Neural-network predictions.

Formula, Space group, System, Theory, Remark, Result
amorphous Al78Si7B15 (at.%), -, -, ML-r²SCAN, a learned potential made the glass, per-atom formation energy 0.1 eV per atom
Ni2SmSbO6 (010), P2_1/c, from the bulk band edges, ML-r²SCAN, 4f levels left out, ionization potential 6.5 eV
amorphous Ge15Si18Te67 (at.%), -, -, ML-r²SCAN, a learned potential made the glass, ε_s 16
Rb2BeCl4, Pnma, -, ML-r²SCAN, without LO-TO splitting, ω_max(Γ) 593 cm⁻¹
HfPt2Cu (210), P4/mmm, -, ML-RPBE, -, O adsorption energy (RPBE) -0.7 eV
SrWF6, P-1, -, ML-HSE, -, predicted electronic band gap 2.2 eV
BiInCl, Pnma, -, ML-r2SCAN+rVV10, -, CBM effective mass 0.25 mₑ
MnFe3In4, P4/mmm, -, ML-r²SCAN, -, formation energy per atom 0.1 eV per atom
Mn2FeCoAl4 (20-1), C2/m, -, ML-r²SCAN, -, work function Φ 4.3 eV
Sr2Sn4PdRh2N, Pmma, -, ML-r²SCAN, -, incompressibility 87 GPa
ZrO2-terminated BaZrO3(001) covered by NiAl(110), -, -, ML-r2SCAN+rVV10 with HSE06 band edges, -, n-SBH 1.5 eV
CaPdAuBi, F-43m, -, ML-r²SCAN, -, plasma frequency 4.5 eV
AgZnSbSe4 (211), I-4, -, ML-r2SCAN+rVV10, -, surface energy per unit area 0.5 J/m2
1L HfS2 in contact with Sb(0001), -, -, ML-r2SCAN+rVV10 with HSE06 band edges, this method failed a lab check, n-SBH 0.2 eV
amorphous Y6Se94, -, -, ML-r2SCAN+rVV10, a learned potential made the glass, Young modulus 13 GPa
Li3Zr10Ta5Co8Os4, C2/m, -, ML-r²SCAN, -, predicted electronic band gap 0.0 eV